K3SnPb2I3O18 (space group P312); ML-r²SCAN; electron mass (along c) 1.16 m_e
Ca2MgZrS5 (space group Cmc21); ML-r²SCAN; electron mass (along c) 1.37 m_e